These calculated values have been blurred a little, so none is exact

Q: What does approximate HSE06 give for the Cl–F complex (Cl_O–F_i) in monoclinic ZrO2 [P21/c, #14]?
A: The transition level above valence band (0/-1) is 4.72 eV.

Q: What does approximate HSE06 give for Al on Hf's site next to Sc on Hf's site in HfZrO4 [Pc] (an ordered alloy) (remark: the host may rearrange around Al_Hf–Sc_Hf(0))?
A: The transition level above valence band (0/-2) is 1.69 eV.